Every entry in this file is a machine-learned estimate of what the listed functional would return, not a calculated or measured result. Some random noise has been added.

At the surrogate DFT (r2SCAN) level, the segregation energy (energy change on moving the dopant from inside the semiconductor to its most stable interface site) for interstitial Au sitting between the Y₅Sn₃ film and the Si(100) surface (remark: an idealized interface) is -2.03 eV.
In the case of Ta₂C on Ge(111) with one Li atom in an interstitial position at the interface (remark: an idealized interface), the best-site segregation energy from surrogate DFT (r2SCAN) is -0.1 eV.
In the case of substitutional Se in the interfacial region of La/Si(100) (remark: an idealized interface), the interfacial segregation energy from surrogate DFT (r2SCAN) is -2.86 eV.
Based on surrogate DFT (r2SCAN), the segregation energy (dopant energy at the best interface site minus that inside the semiconductor) for the PdGa₅/Si(100) heterointerface hosting the Ga-on-Si substitution (remark: an idealized interface) is estimated at -0.7 eV.
If surrogate DFT (r2SCAN) is used for the Mn_i defect in the interfacial region of IrGe (MnP type)/Si(111) (remark: an idealized interface), the resulting energy of segregation (dopant at the optimal interface site minus dopant in the semiconductor) is about -0.96 eV.
Surrogate DFT (r2SCAN) | a single vanadium interstitial located at the Si(110)/Re boundary (remark: an idealized interface) | bulk-to-interface segregation energy | -2.5 eV
